Crystal  Space group  System  Method  Result
ThSbTe  #129  -  ML-r²SCAN+rVV10  magnetization M 0.00 μB/atom
Au₂RuAg₂NbSc₂O₈  #2  -  ML-r²SCAN+U  hole DOS effective mass 2.8 m₀
ordered In₀.₂₅Al₀.₇₅Sb  #215  -  ML-r²SCAN+rVV10 and r²SCAN  maximum longitudinal piezoelectric stress coefficient 0.1 C m⁻²
AlO  #194  -  ML-r²SCAN+rVV10  elastic modulus c12 93 GPa
Mg2Rh5PtGe2  P4/mbm  -  ML-r2SCAN  highest plasma frequency ωp in any direction 4.3 eV
In₂Ti₅Sb  #139  -  ML-r²SCAN+rVV10  volume per atom 18 Å^3/atom
Bi2(SeO3)2(SeO4)  C2/c  (310) surface  ML-r2SCAN  estimated energy gap at the surface 3.9 eV
BiMgO₂I  #63  -  ML-r²SCAN + spin-orbit coupling  valence-band spin-splitting energy 0.0 meV
K₂H₂Te  #15  -  ML-HSE06  estimated minimum vertical band gap in the presence of SOC 3.9 eV
Cd₃PdLi  #63  -  ML-r2SCAN  lowest free-carrier plasma energy 6.1 eV
Tl2MgMoSe6  Fm-3m  at 300 K  ML-r2SCAN  coherence contribution to lattice thermal conductivity in percent 23
Ra3SrSb2O9  P-3m1  -  ML-r²SCAN shifted to the HSE06 gap  589 nm refractive index 2.0